Estimates, from a fitted model

# ML-estimated fundamental gap [eV]; ML-estimated enthalpy of formation [eV/atom]; ML-estimated rigidity modulus [GPa]; ML-estimated indentation hardness [HV]
Cs1 Gd1 O2: 4.4 -2.91 38.6 360
Na4 P2 Pd1 S8: 2.0 -0.89 11.2 140
Ho2 S5 Zr1: 1.5 -2.13 46.7 420
Eu3 Li2 Se8 Si2: 2.2 -1.50 19.3 220
Zn0.95Ga0.05O: 3.3 -1.82 45.0 500
Cr2 Ir2 S7 Tl2: 0.79 -0.64 32.4 300
orthorhombic As1 Li1 Mg1 O4 (space group #63): 5.7 -2.30 58 592
Cs2 I6 Se1: 1.3 -0.77 5.7 68